These calculated values have been blurred a little, so none is exact.

For a system consisting of Bi incorporated on the P sublattice at the In0.5Al0.5P-on-In0.5Ga0.5P(001) interface (1.55×10¹⁴ per cm²), the approximate DFT (r2SCAN) change in band lineup (In0.5Al0.5P minus In0.5Ga0.5P) is 0.0 eV.
With exchange and correlation described by approximate PBE0, the binding energy Eb (Al_Zn^{•} + O_i′′ → (Al_Zn-O_i)′, positive means attraction) for the complex formed by an Al atom occupying a Zn lattice site and an O self-interstitial in InGaZnO4 (P2/m, monoclinic, an ordered alloy) is 2.3 eV.
For the interface segregation energy with respect to a bulk-like site in GaN of Se incorporated on the N sublattice at the AlN-on-GaN(0001) interface (2.85×10¹⁴ per cm²), approximate hybrid DFT (HSE06) yields about -0.03 eV.
Going by approximate DFT (r2SCAN), the binding energy Eb (Ag_Zn^{×} + Cl_S^{•} → (Ag_Zn-Cl_S)^{•}, positive means attraction) for the complex formed by an Ag atom occupying a Zn lattice site and a Cl atom occupying a S lattice site in zinc blende ZnS (F-43m, cubic) should be -0.12 eV.
For a system consisting of a substitutional P impurity (Ge or Si site) at the Si0.5Ge0.5-on-Si(110) interface (1.19×10¹⁴ per cm²) (remark: the alloy is an ordered stand-in), the approximate DFT (r2SCAN) ΔE (substituting for Si in bulk Si0.5Ge0.5, relative to the main interface site) is 0.10 eV.
The VBM of InAs relative to Al0.8125Ga0.1875As0.375Sb0.625 that approximate HSE06+SOC assigns to InAs/Al0.8125Ga0.1875As0.375Sb0.625, (001) orientation, at the in-plane lattice constant of GaSb is -0.21 eV.
The metastable (-/2-) defect level below the bottom of the conduction band obtained with approximate hybrid DFT (HSE06) for the complex formed by H in an interstitial position and H in an interstitial position in 4H-SiC is about 1.46 eV.
The approximate hybrid DFT (HSE06) data give the change in band lineup (In0.5Ga0.5P minus GaAs) for Al substituting for Ga or In at the In0.5Ga0.5P/GaAs(001) interface (1.56×10¹⁴ per cm²) as about 0.0 eV.
The approximate hybrid DFT (HSE06) prediction for the binding energy Eb (neutral pair from neutral constituents, positive means attraction) of the complex formed by a Ge atom occupying a La lattice site and an O self-interstitial in hexagonal La2O3 is 1.79 eV.
In this work, the diffusion activation energy Q for V_Mo-mediated Cr_Mo diffusion in bcc Mo (Im-3m, cubic) at the approximate DFT (r2SCAN) level is 4.34 eV.
Approximate DFT (r2SCAN) minimum segregation energy for the Mo(Fe) alloy at 800 K: -0.73 eV.
With approximate DFT (r2SCAN), the metastable (-/2-) defect level above the top of the valence band for the complex formed by a F atom occupying an O lattice site and a N atom occupying an O lattice site in alpha-quartz SiO2 is 5.0 eV.
The table lists the approximate DFT (r2SCAN) solute segregation energy ΔE_seg referenced to a bulk-like site in Si for substitutional Be on Ge or Si sites at the Ge/Si(110) interface (0.8×10¹⁴ per cm²) as about -1.2 eV.
With exchange and correlation described by approximate HSE06+SOC, the CBM of In0.3125Al0.1875Ga0.5As0.5Sb0.5 relative to In0.4375Al0.4375Ga0.125As0.9375Sb0.0625 for In0.4375Al0.4375Ga0.125As0.9375Sb0.0625/In0.3125Al0.1875Ga0.5As0.5Sb0.5, (001) orientation, at the in-plane lattice constant of InP is about 0.12 eV.
With exchange and correlation described by approximate hybrid DFT (HSE06), the binding energy Eb (Mg_B′ + V_N^{•} → (Mg_B-V_N)^{×}, positive means attraction) for Mg on B's site next to a vacancy of N in h-BN (P63/mmc) is about 4.61 eV.
